ML estimates for materials that may not exist.

Formula	Space group	Functional	Remark	Result
a-Zr0.75Si0.25OxNy (N/(N+O) = 0.22)	-	ML-r²SCAN+rVV10	a learned potential made the glass	mean coordination of the cations 5.71
triclinic BiZr3N3H6S6	P-1, no. 2	ML-r²SCAN shifted to the HSE06 gap + SOC	-	efficiency of an ideal solar cell 0.5 μm thick by direct absorption 13.8 %